Estimates, from a fitted model

Columns: ML-estimated total thermal conductivity [W/(m K)]; ML-estimated enthalpy of formation [eV/atom]
intermetallic Nb1.02Ru0.98: 25 -0.23
CsLiSe: 1.0 -1.4
F-43m InN0.5Sb0.5: 6.6 0.03
SmSbSe2O: 1.5 -1.7
Yb2CdTe4 (ytterbium cadmium telluride) (Fd-3m): 1.2 -1.2
Sr3Ga2P4 (strontium gallium phosphide) (C2/c): 2.3 -1.0
BaAg3TeBi3S6: 0.30 -0.54
V2Se2O11: 3.8 -1.4
IrO4Rb4: 1.2 -1.4
Ta2GeTe4: 1.3 -0.49
AlS (aluminum sulfide): 12 -1.2
CuCr1.29Sn0.71S4: 1.4 -0.71
GaHSe: 3.7 -0.37
Eu3Ti2In6Ge7C: 4.0 -0.44
Ag2SiS3: 0.27 -0.49
Fe1.86La0.14SiO4: 2.7 -2.3